These calculated values have been blurred a little, so none is exact.

Turning to interstitial fluorine at the interface of Si₀.₇₅Ge₀.₂₅ grown on (110)-oriented silicon (1.19×10¹⁴ cm⁻²) (remark: the alloy is an ordered stand-in), the approximate HSE06 dopant energy at the interface relative to that in bulk Si₀.₇₅Ge₀.₂₅ amounts to about 0.07 eV.
For reference, the approximate HSE06 + spin-orbit coupling conduction-band edge of In₀.₈₁₂₅Ga₀.₁₈₇₅As above that of In₀.₄₃₇₅Ga₀.₅₆₂₅As for the Ga₀.₅₆₂₅In₀.₄₃₇₅As/Ga₀.₁₈₇₅In₀.₈₁₂₅As interface, strained to InP (001) is about -0.15 eV.
With exchange and correlation described by approximate HSE06, the binding energy for neutral pair from neutral constituents (positive means attraction) for O-site F paired with a La vacancy in rhombohedral LaAlO₃ is about 5.8 eV.
If approximate dielectric-dependent hybrid + spin-orbit coupling is used for the SrSnO₃/Sr₀.₅Ca₀.₅Zr₀.₇₅Sn₀.₂₅O₃ interface, strained to Sr₀.₅Ca₀.₅Zr₀.₇₅Sn₀.₂₅O₃ (001) (remark: this method failed a lab check: barrier for electrons), the resulting conduction-band edge of Sr₀.₅Ca₀.₅Zr₀.₇₅Sn₀.₂₅O₃ above that of SrSnO₃ is 2.17 eV.
Estimated upper limit of the migration energy for three-dimensional diffusion for migration of the C_O–V_O pair in polar orthorhombic HfO₂ (q = -2) (approximate r2SCAN): 3.50 eV.
Approximate HSE06 metastable E_c − ε(-1/-2) for Ag on Zn's site next to interstitial H in zinc-blende ZnS (F-43m): 0.91 eV.
Result for Na on Cd's site next to P on Te's site in zinc-blende CdTe (F-43m) (remark: the host may rearrange around Na_Cd–P_Te(+2); a lower state of Na_Cd–P_Te(+1) may be missing), approximate HSE06 level, metastable E_c − ε(+2/+1): 0.93 eV.
Within the approximate HSE06 approximation, the dopant energy at the interface relative to that in bulk GaN for C in place of N at the interface of Al0.25Ga0.75N on GaN(0001) (2.85×10¹⁴ per cm²) takes the value 0.00 eV.
The short answer is that the approximate HSE06 binding energy for neutral pair from neutral constituents (positive means attraction) for a Be-vacancy complex in diamond (C) is 5.60 eV.
When cubic antiperovskite Ca₃PN(110) covered by mullite-type Bi₂Al₄O₉(100) is treated with approximate r²SCAN+rVV10 with HSE06 band edges, the conduction-band edge of Bi₂Al₄O₉ above that of Ca₃PN is -0.99 eV.
When orthorhombic HfSi(210) grown on CsCl-type LiTl(100) is treated with approximate r²SCAN+rVV10, the work of separation (WoS) is 1.5 J/m².
[approximate r²SCAN+rVV10 with HSE06 band edges] The valence-band edge of PtS above that of TlInTe₂ for tetragonal TlInTe₂(110) covered by tetragonal PtS(100) is -0.4 eV.
Next is Pd solute in Au at 750 K, where approximate r2SCAN puts the solute segregation energy at the strongest trapping site at 0.0 eV.
Approximate r2SCAN | a (101̄3) GB in Ru modeled in a cell enlarged by a factor of 2 with S substituting for Ru at both the large- and small-Voronoi-volume sites | ΔE_seg per defect | -0.5 eV
Here the work of separation (WoS) for Pm-3m TiRe(100) on P-4m2 AlInP2(100) [zincblende (110)] (remark: this method failed a lab check: work of separation) is given by approximate r²SCAN+rVV10 as 3.9 J/m².
